{"compound": "La6CuSb2", "space_group": "No. 31", "method": "ML-r²SCAN", "cell volume per atom [Å³/atom]": 32.2}
{"compound": "Sr3SiO5", "space_group": "R3m", "method": "ML-r²SCAN", "electron polaron effective mass [mₑ]": 0.83}
{"compound": "Tb2Co3Cu3B8", "space_group": "No. 65", "method": "ML-r²SCAN", "plasmonic quality factor −ε_1/ε_2 at 633 nm": 0.11}
{"compound": "LiSr2ReN4", "space_group": "No. 11", "method": "ML-r²SCAN", "energy spacing of the two uppermost valence bands [eV]": 0.022}
{"compound": "ZrLa5", "space_group": "No. 65", "method": "ML-r²SCAN", "interband ε_2 at 1 eV": 54.1}
{"compound": "LiCoF6", "space_group": "No. 225", "method": "ML-r²SCAN", "cell volume per atom [Å³/atom]": 12.2}
{"compound": "Ca2HfBi5", "space_group": "No. 139", "method": "ML-r2SCAN+rVV10", "wavelength of the reflectance dip [nm]": 468}
{"compound": "Ag2YGaTe4", "space_group": "No. 82", "method": "ML-r2SCAN+rVV10 and r2SCAN", "electron–LO-phonon coupling constant α_e": 0.42}
{"compound": "P63/mmc Zn(0001) on P21/c As2S3(010)", "method": "ML-r2SCAN+rVV10", "d_min (film–substrate) [angstrom]": 2.60}
{"compound": "SrBi2TiO6", "space_group": "No. 146", "method": "ML-r2SCAN shifted to the HSE06 gap", "ideal solar cell efficiency η (thickness L = 0.5 μm, direct absorption) [%]": 0.1}
{"compound": "HfTiSn4O12", "space_group": "No. 14", "method": "ML-r²SCAN", "band gap pressure coefficient [meV/GPa]": 33}
{"compound": "CdAlI4", "space_group": "No. 82", "method": "ML-r2SCAN and r2SCAN+rVV10", "reflectance R (hν < E_g)": 0.112}
{"compound": "melt-quenched amorphous Zr22.5Si6.8La4.8O65.9", "method": "ML-r2SCAN+rVV10", "remark": "a learned potential made the glass", "average cation CN": 6.08}
{"compound": "HfNbC", "space_group": "No. 166", "method": "ML-r²SCAN", "interband ε_2 at 1 eV": 28.9}
{"compound": "amorphous Fe76B6Ga12Ti6", "method": "ML-r²SCAN", "remark": "a learned potential made the glass", "average coordination number": 12.4}
{"compound": "Na8Sn6Ge2Se9S3", "space_group": "No. 15", "method": "ML-r2SCAN+rVV10 and r2SCAN", "Fröhlich coupling constant α for holes": 1.72}